Machine-learning estimates for possibly hypothetical materials (not first-principles results)

KTl3Br6 (space group P21/c) by ML-r2SCAN+rVV10 shifted to the HSE06 gap => refractive index at 589 nm 2.29
Ba3Pb2O7 (space group I4/mmm) by ML-r2SCAN shifted to the HSE06 gap => refractive index at 589 nm 2.33
LiBa2CuP2 (space group P-6m2) by ML-r2SCAN shifted to the HSE06 gap => refractive index at 589 nm 3.87
ZnAlPS (space group Pca21) by ML-r2SCAN shifted to the HSE06 gap => refractive index at 589 nm 2.62
Sr3MnOs2O9 (space group P-3m1) by ML-r2SCAN+U shifted to the HSE06 gap => refractive index at 589 nm 3.04
C12H10N2As2 (space group P21) by ML-r2SCAN+rVV10 shifted to the HSE06 gap => refractive index at 589 nm 2.05
LiP3O8 (space group P21/m) by ML-r2SCAN shifted to the HSE06 gap => refractive index at 589 nm 1.58
barium hexafluorohafnate (space group R-3m) by ML-r2SCAN shifted to the HSE06 gap => refractive index at 589 nm 1.53
Cs2WO(O2)F4 (space group Cmc21) by ML-r2SCAN+rVV10 shifted to the HSE06 gap => refractive index at 589 nm 1.65
HPN2 (space group I-42d) by ML-r2SCAN shifted to the HSE06 gap => refractive index at 589 nm 1.94
KNa2SbCl6 (space group R3) by ML-r2SCAN shifted to the HSE06 gap with spin–orbit coupling => refractive index at 589 nm 1.86
Sr2AuN (space group R-3m) by ML-r2SCAN+rVV10 shifted to the HSE06 gap => refractive index at 589 nm 3.74